A fitted model's guesses for known or invented materials (not calculations)

Within ML-r2SCAN, NpPaRh$_{2}$Pb$_{2}$O$_{12}$ (P$\bar{1}$, #2) is found to have a hole mass of 2.4 m_e.

Zr$_{2}$TiO$_{6}$ (P$\bar{3}$1m, #162) was studied in ML-r2SCAN, where its hole mass equals 1.5 m_e.